Surrogate-model predictions

crystal, space group, case, theory, charge-neutral pair binding energy [eV]
3C-SiC, F-43m, one S atom in place of a host C atom and O on the C sublattice side by side, estimated HSE06, 1